Estimates, from a fitted model

If I recall correctly, the terbium titanium niobium oxide TbTiNbO₆ has an ML-estimated static permittivity of 21.9.
Hi all, just a reminder that the ML-estimated static dielectric constant ε(0) of CrPF₃ is 5.5.
Specification: ML-estimated static dielectric constant of KNb3(MoO6)2, 23.6